Machine-learning estimates, not calculations

Within estimated r2SCAN, interstitial tellurium diffusion in HfSiO4 [I41/amd] (zircon-type, charge 0) is found to have a hopping barrier for long-range diffusion of 0.35 eV.